Surrogate-model predictions

HfZrO4 (Pc), complex of a single C atom replacing Zr and substitutional Li on the Hf site at nearest-neighbour separation, an ordered alloy by ML-predicted HSE06 → defect-pair binding energy for C_Zr(0) + Li_Hf(0) → C_Zr–Li_Hf(0) 1.46 eV
monoclinic HfO2, Al substituting for Hf paired with an As_O substitution by estimated HSE06 → charge-conserving binding energy for Al_Hf(-1) + As_O(+3) → Al_Hf–As_O(+2) 3.07 eV
rutile GeO2 (P42/mnm), W_Ge-N_i complex by ML-estimated HSE06 → binding energy associated with W_Ge(+1) + N_i(0) → W_Ge–N_i(+1) 1.77 eV
crystalline InGaZnO4, with Ga and Zn ordered in rows, F-on-O substitution immediately neighbouring the Nb_Zn substitutional defect by ML-estimated HSE06 → association energy for F_O(+1) + Nb_Zn(+2) → F_O–Nb_Zn(+3) -0.7 eV
4H-SiC (P63mc), phosphorus in place of one silicon atom paired with a nickel atom at an interstitial site by ML-HSE06 → reaction energy gain for P_Si(+1) + Ni_i(0) → P_Si–Ni_i(+1) 0.13 eV
2H-MoS2, Si_S substitution beside substitutional La on the Mo sublattice by estimated HSE06 → pair binding energy at total charge -2 -0.26 eV
monoclinic ZrO2, N on O's site next to interstitial Fe by estimated HSE06 → binding energy (positive if they attract) (N_O(-1) + Fe_i(+2) → N_O–Fe_i(+1)) 1.23 eV
MgO (Fm-3m), nearest-neighbor pair of an extra, interstitial chromium atom and a nitrogen atom occupying an oxygen site by surrogate HSE06 → stabilization energy of the pair in N_O(-1) + Cr_i(+1) → N_O–Cr_i(0) 1.07 eV
beta-Ga2O3 (C2/m), As atom occupying a Ga site paired with Nb on the Ga site by ML-predicted HSE06 → binding energy (Fermi level at the conduction band's bottom) 0.24 eV
wurtzite GaN, Be_Ga-Y_Ga pair by ML-predicted HSE06 → pair binding energy for a Fermi level at the conduction band's bottom 0.2 eV
litharge-type SnO, silicon replacing a tin atom next to zirconium substituting for tin by estimated HSE06 → binding energy (positive if they attract) (between neutral defects) 0.09 eV
zinc-blende GaAs (F-43m), Al on the Ga site next to interstitial Cr by ML-estimated HSE06 → stabilization energy of the pair in Al_Ga(0) + Cr_i(+1) → Al_Ga–Cr_i(+1) 0.1 eV